Estimates, from a fitted model

# ML-estimated Debye temperature Θ_D [K]; ML-estimated formation energy [eV/atom]; ML-estimated atomic volume [Å³ per atom]; ML-estimated melting point [K]; ML-estimated incompressibility [GPa]
AsPt (Fm-3m) | 189, -0.42, 17.0, 1167, 150
Pt2.94Pd0.06Sn5 | 205, -0.53, 21, 1186, 120
RbBr0.99Cl0.01 | 136, -2.04, 41, 951, 14
Li2SrMgP2O8 | 581, -2.98, 10.9, 1463, 90
Te2AgBr | 133, -0.24, 30, 647, 25
Ca5Co2Ge3Mn2O18 | 461, -2.41, 12.2, 1606, 120
NaZnAu | 201, -0.30, 19.5, 868, 53
CaCu2As2 | 281, -0.58, 17.8, 1270, 74
Bi2PtRh | 180, -0.31, 21, 1201, 120
Sr0.92Ni4P4.37Sn7.63 | 313, -0.42, 19.5, 1079, 100
Ga0.05Ir0.95 | 397, -0.01, 14.1, 2437, 350
MnIrGe | 285, -0.35, 15.0, 1476, 150
MnCdCu4 | 287, -0.02, 13.8, 1088, 110
Ta0.43Ru1.57 | 382, -0.17, 14.5, 2333, 280
CaPb2(InS4)2 | 220, -0.77, 24, 1072, 43
Ge2RhYb2 | 234, -0.88, 19.7, 1534, 100